Surrogate-model predictions

Calculations on fcc Al (110) grown on cubic InSb (110) with ML-predicted r2SCAN+rVV10 (remark: this method failed a lab check: work of separation) yield a separation work of 0.88 J/m2. With ML-predicted r2SCAN+rVV10, we obtain for R-3c AlF3(01-12) on Fd-3m Ge(111) a separation work of 0.63 J/m2. With ML-predicted r2SCAN+rVV10, we obtain for Pm-3m Mg3NF3(100) on P21/c NdSe2(100) a separation work of 0.87 J/m2. With ML-predicted r2SCAN+rVV10, we obtain for orthorhombic Zr3AlN (001) grown on tetragonal CsAgO (110) (remark: this method failed a lab check: work of separation) a separation work of 2.57 J/m2. Calculations on C15 YPt2 (110) grown on cementite-type Cr3C (011) with ML-predicted r2SCAN+rVV10 yield a separation work of 4.11 J/m2. Calculations on rhombohedral NiS (11-20) grown on hexagonal Sc5Ge3 (10-10) with ML-predicted r2SCAN+rVV10 yield a separation work of 3.12 J/m2. With ML-predicted r2SCAN+rVV10, we obtain for tetragonal BaNb4O6 (001) grown on cubic TiCoSb (100) (remark: this method failed a lab check: work of separation) a separation work of 1.71 J/m2. With ML-predicted r2SCAN+rVV10, we obtain for P63/mmc Hf(0001) on Fm-3m Cu(100) a separation work of 3.87 J/m2. With ML-predicted r2SCAN+rVV10, we obtain for I4/mmm TiAl3(101) on Pnma NiGe(001) a separation work of 3.14 J/m2. With ML-predicted r2SCAN+rVV10, we obtain for tetragonal CuAl2 (101) grown on orthorhombic SrSn (001) a separation work of 1.39 J/m2. Calculations on tetragonal TaP (001) grown on tetragonal Zr2Si (101) with ML-predicted r2SCAN+rVV10 yield a separation work of 4.42 J/m2. With ML-predicted r2SCAN+rVV10, we obtain for cubic NaBr (110) grown on tetragonal AgInS2 (101) a separation work of 0.35 J/m2. With ML-predicted r2SCAN+rVV10, we obtain for TaN (10-10) (P-62m) grown on orthorhombic ZrPtGe (001) a separation work of 3.4 J/m2. With ML-predicted r2SCAN+rVV10, we obtain for Fm-3m NiSi2(111) on I4/mmm Na4OI2(001) (remark: this method failed a lab check: work of separation) a separation work of 0.33 J/m2. Calculations on orthorhombic YSi (111) grown on fcc Al (111) with ML-predicted r2SCAN+rVV10 yield a separation work of 1.78 J/m2. With ML-predicted r2SCAN+rVV10, we obtain for cubic ScPt (111) grown on α-Pa (110) a separation work of 3.65 J/m2. Calculations on tetragonal Mo5Si3 (100) grown on rhombohedral Fe2O3 (10-11) with ML-predicted r2SCAN+rVV10 (remark: this method failed a lab check: work of separation) yield a separation work of 3.35 J/m2. With ML-predicted r2SCAN+rVV10, we obtain for tetragonal FeNi (100) grown on trigonal PtSe2 (0001) a separation work of 1.66 J/m2. With ML-predicted r2SCAN+rVV10, we obtain for Ru(0001) on B-ended ReB2(0001) (rhenium diboride structure) (remark: this method has passed no lab check, and failed one on pairs that react) an ideal work of separation (W_sep) of 3.98 J/m2. With ML-predicted r2SCAN+rVV10, we obtain for CsCl-type SmRh (110) grown on orthorhombic FeSe2 (001) (remark: this method failed a lab check: work of separation) a separation work of 2.22 J/m2. Calculations on Fd-3m Si(100) on P42/mnm MgH2(100) with ML-predicted r2SCAN+rVV10 yield a separation work of 1.13 J/m2. Calculations on orthorhombic Mo2C (101) grown on orthorhombic CsS (011) with ML-predicted r2SCAN+rVV10 (remark: this method failed a lab check: work of separation) yield a separation work of 0.91 J/m2. With ML-predicted r2SCAN+rVV10, we obtain for Fm-3m ZrC(100) on Fddd TiSi2(010) a separation work of 2.26 J/m2. Calculations on TiAl (101) deposited on C40-structured NbSi2 (0001) with ML-predicted r2SCAN+rVV10 (remark: this method has passed no lab check, and failed one on pairs that react) yield an ideal work of separation (W_sep) of 4.11 J/m2.